TmBr's room-temperature ML-estimated melting point is 1170 K.